{"compound": "ThTaN₃", "space_group": "C2/c", "system": "temperature: 300", "method": "ML-DFT-r2SCAN", "isotopically pure average lattice thermal conductivity at room temperature (r2SCAN, BTE) [W/m-K]": 4}
{"compound": "TaNi₃B₂OsRh₃", "space_group": "Cmmm", "system": "(1 3 1)-oriented surface", "method": "ML-DFT-r2SCAN", "electron work function [eV]": 4.9}
{"compound": "InAlO3", "space_group": "R-3", "system": "Zr on In's site", "method": "an ML model of the study of a defect (r²SCAN, against HSE06's band edges, with one trapped carrier's self-interaction removed)", "remark": "further charges may be stable", "defect formation energy at mid-gap under the most favorable growth conditions [eV]": -0.9}
{"compound": "D022 NbGa₃(112) contact on chalcopyrite ZnSnSb₂(101)", "method": "ML-r²SCAN+rVV10 with HSE06 band edges", "remark": "this method failed a lab check", "n-type Schottky barrier height [eV]": 0.4}
{"compound": "SiO₂/Al₃Fe interface", "method": "ML-DFT-r2SCAN", "remark": "a learned potential made the glass", "unrelaxed W_ad [J m⁻²]": 0.6}
{"compound": "RuGa contact to GaSb(001)", "method": "ML-DFT-r2SCAN", "energy per unit interface area [J m⁻²]": 0.7}
{"compound": "Ru(0001) on B2O3(01−11) (trigonal boria structure)", "method": "ML-r²SCAN+rVV10", "remark": "this method failed a lab check", "separation work [J m⁻²]": 0.6}
{"compound": "a-Ge₀.₂As₀.₇₃Se₀.₀₇", "method": "ML-DFT-r2SCAN", "remark": "a learned potential made the glass", "static dielectric constant ε_0": 17}
{"compound": "SbBi₂", "space_group": "R3̄m", "method": "ML-r²SCAN+rVV10", "enthalpy of formation [eV per atom]": 0.0}
{"compound": "Ti2Ga7Ge9Pt9", "space_group": "Pmmm", "method": "ML-DFT-r2SCAN", "plasma frequency ω_p [eV]": 3.4}
{"compound": "Fe₃Ni₅", "space_group": "P2/m", "system": "(2 1 1̄)-oriented surface", "method": "ML-RPBE", "RPBE ΔE_ads(*N) [eV]": 0.0}
{"compound": "ScCu₄Se₄", "space_group": "I4̄2d", "system": "point defect V_Cu⁰, Cu-rich chemical potentials", "method": "ML-DFT-r2SCAN", "defect formation energy [eV]": 0.6}